ML estimates:

[ML-r2SCAN+U and HSE06] CaFe(CO3)2 (P1): high-frequency dielectric constant ε_∞ = 2.8
[ML-r2SCAN+U and HSE06] Ni5O6 (C2/m): high-frequency dielectric constant ε_∞ = 6.6